ML-r2SCAN meta-GGA gives Ca7Sb2O12 (R32, #155) a shear modulus μ of 56 GPa.
ML-r2SCAN meta-GGA gives TmOBr (P4/nmm, #129) an average LTC at room temperature excluding isotope scattering, from r2SCAN Boltzmann transport calculations of 6 W/mK.
ML-HSE06 hybrid DFT predicts that As25Ga11Ge7S57 glass (remark: a learned potential made the glass) has an estimated band gap Eg excluding band-tail states of 2.5 eV.
ML-r²SCAN+U predicts that the Ba–Re exchange defect in Ba4NiRe2O12 (R-3m, #166) (charge: 0) has a swap energy ΔE_swap for two nearby atoms of 7.6 eV.
ML-r²SCAN+rVV10 predicts that amorphous Sb8Se54Te38 (remark: a learned potential made the glass) has a density (d) of 5.1 g/cm3.
ML-HSE06 + SOC gives the interface of Ga0.6875In0.3125As with Ge0.59375Si0.40625 (substrate: Si0.25Ge0.75(001)) (remark: this method failed a lab check) an Ev(In0.3125Ga0.6875As) - Ev(Si0.40625Ge0.59375) of 0.0 eV.
ML-r²SCAN+rVV10 with HSE06 band edges predicts that the bismuth oxyfluoride (001) [P4/nmm]/molybdenum diselenide (0001) [P63/mmc] interface has an Ev(BiOF) - Ev(MoSe2) of -2.2 eV.
an ML model of a dielectric-dependent hybrid + SOC predicts that the interface of Ca0.5Sr0.5TiO3 with Na0.5K0.5NbO3 (substrate: SrTiO3(001)) (remark: this method failed a lab check) has an Ev(Sr0.5Ca0.5TiO3) - Ev(K0.5Na0.5NbO3) of 0.2 eV.
ML-r²SCAN+rVV10 gives Sr8Bi5Se (I-4) a ħω_p of 1.5 eV.
an ML model of a dielectric-dependent hybrid + SOC gives β-Al1.25In0.5Ga0.25O3/β-Ga2O3 on β-Al0.5In0.25Ga1.25O3(001) (remark: this method failed a lab check) an Ev(β-Al1.25In0.5Ga0.25O3) - Ev(β-Ga2O3) of -0.1 eV.
ML-r2SCAN meta-GGA gives the (0001) face of MoIr (P-6m2, #187) a surface energy γ of 2.7 J m⁻².
ML-r2SCAN meta-GGA gives Zr0.3Si0.25Hf0.23Y0.22O0.451N0.959 glass (remark: a learned potential made the glass) a static dielectric constant of 22.